## Pb(111)/1L antimonene junction
ML-r²SCAN+rVV10 with HSE06 band edges results
remark: this method failed a lab check
electron barrier: 0.6 eV

## ZrGa2 on c-BN(110)
ML-r²SCAN results
interface energy: 3.2 J/m²

## Re2AgB6 (Cmcm)
ML-r²SCAN results
formation energy: -0.1 eV per atom

## CdMgTeSe (R3m, rhombohedral), Br-on-Te substitution (Br_Te), growth conditions giving the lowest defect formation energy
ML-r²SCAN+rVV10 with HSE06 band edges results
remark: further charges may be stable
formation energy with Fermi level in mid gap: 0.4 eV

## a-Mg0.8P0.2O1.3/SiGe3 heterojunction
ML-r²SCAN with hybrid band edges results
remark: a learned potential made the glass; this method failed a lab check
electron barrier: 2.8 eV

## Fe/6H-SiC(0001) stack
ML-r²SCAN with HSE06 band edges results
remark: this method failed a lab check
electron barrier: 1.1 eV

## RaMn2O9P2 (Pnma, orthorhombic)
ML-r²SCAN+U results
mean electron effective mass: 2.1 electron masses

## amorphous Al84W16 oxide
ML-r²SCAN+rVV10 results
remark: a learned potential made the glass
Young's modulus: 124 GPa

## Li2SiO3(100) with a Ni(111) overlayer
ML-r²SCAN+rVV10 with HSE06 band edges results
electron barrier: 3.4 eV

## SrHfO3/PbHf0.5Sn0.5O3 on LaGaO3(001)
an ML model of a dielectric-dependent hybrid + SOC results
remark: this method failed a lab check
electron barrier from the first layer into the second: -2.0 eV

## CsPt9NiSbAs2 (Amm2)
ML-r²SCAN results
plasma energy in r2SCAN: 2.9 eV

## Hf2VTe4 (C2/m, monoclinic)
ML-r²SCAN results
plasma frequency: 1.9 eV

## amorphous germanium-arsenic-selenium-sulfur (31 at.% Ge, 21 at.% As, 42 at.% Se and 6 at.% S)
an ML model of a learned potential results
density: 4.3 g/cm³

## BeP2N4 (beryllium phosphorus nitride) (P2_1/m, monoclinic), (001)-oriented surface
an ML model of the study of adsorption in HSE06+D4 (starting from r²SCAN's structures) results
adsorption energy of S by HSE06+D4: 0.3 eV

## amorphous Si91Sr6B3 oxynitride with 48% N
ML-r²SCAN+rVV10 results
remark: a learned potential made the glass
formation energy: -2.0 eV/atom

## Sr2PbO4 (strontium orthoplumbate) (I4/mmm, tetragonal)
ML-r²SCAN+rVV10 results
bulk modulus: 116 GPa

## Ac2O2CN2 (P-3m1, trigonal), C interstitial (C_i)
ML-HSE results
remark: further charges may be stable
transition level above valence band (+1/0): 2.6 eV

## Nb3Ga2/InGaP2(001) stack
ML-r²SCAN with HSE06 band edges results
remark: this method failed a lab check
electron barrier: 0.8 eV

## amorphous Ta94Zn6 oxide
ML-r²SCAN with HSE06's shift results
remark: a learned potential made the glass; this method failed a lab check
predicted Tauc gap: 4.7 eV

## GeSiS3 (P21/c), Ga on Ge's site
ML-DD-RSH-CAM results
remark: further charges may be stable
transition level above valence band (+1/0): 1.5 eV

## CrRb2As2 (Cmcm, orthorhombic)
an ML model of the bands' velocities (r²SCAN, with PBEsol's spin-orbit correction) results
plasma energy in r2SCAN: 1.6 eV

## AlZn2Co2 (I4/mmm, tetragonal)
ML-HSE results
predicted band gap: 0.0 eV

## ZrRh2S5 (P-3m1, trigonal), absolute temperature 300 K
ML-r²SCAN+rVV10 results
isotopically pure lattice thermal conductivity: 16 W/(m K)

## crystalline Hf3Ta on amorphous SiO2
ML-r²SCAN results
remark: a learned potential made the glass; this method failed a lab check
effective work function: 3.7 eV

## LaPt4 (Cmmm, orthorhombic)
ML-r²SCAN results
shear modulus: 54 GPa

## La4CuS2 (Cmcm)
ML-r²SCAN results
bulk modulus: 59 GPa

## amorphous Mo72Hf28 oxynitride with 5% N
ML-r²SCAN+rVV10 results
remark: a learned potential made the glass
Young's modulus: 61 GPa

## AcAlN2 (P3m1), (11-20) surface, from the bulk band edges
ML-HSE results
ionization potential: 3.2 eV

## amorphous magnesium-sulfur (3 at.% Mg and 97 at.% S)
ML-r²SCAN+rVV10 results
remark: a learned potential made the glass
density: 2.0 g/cm³

## Ta2Co/diamond(100) stack
ML-r²SCAN with HSE06 band edges results
remark: this method failed a lab check
electron barrier: 4.1 eV

## interface of In0.1875Ga0.8125As0.5625P0.4375 with In0.4375Al0.5625As0.8125P0.1875 (substrate: InP(110))
ML-HSE06 + SOC results
remark: this method failed a lab check
hole barrier from the first layer into the second: 0.3 eV

## interface of AlSb0.875As0.125 with ZnTe0.25Se0.75 (substrate: GaSb(001))
ML-HSE06 + SOC results
remark: this method failed a lab check
hole barrier from the first layer into the second: 0.6 eV